# ML estimates

ML-r2SCAN+rVV10, quasi-harmonic to first order predicts that LiIrGa$_3$ (space group Cmcm, No. 63) has a mean linear thermal expansion at 300 K by r2SCAN of 14.2 10⁻⁶/K.